Estimates from a network trained on simulations for real and hypothetical materials

Ge16H22Br2N2 [P-1] was studied in ML-r²SCAN+rVV10, where its electron effective mass equals 0.84 m_e.
Within ML-HSE06, SrSi2O5(010) surface [P-1] (from the bulk band edges) is found to have an ionization potential (IP) of 7.49 eV.
Within ML-LDA, BaLaScGeO6 [C2/m] is found to have a bulk modulus B of 177 GPa.
Within ML-r²SCAN, amorphous Ge–Sb–Te–Se (8 at.% Ge, 18 at.% Sb, 32 at.% Te and 42 at.% Se) (remark: a learned potential made the glass) is found to have an ε(0) of 23.9.